ML estimates for real and hypothetical materials (not simulated directly)

Calculations on C$_6$H$_2$FAg$_2$N$_9$ [P2$_1$/c] with ML-r²SCAN+rVV10 shifted to the HSE06 gap yield a birefringence in the long-wavelength limit of 0.42.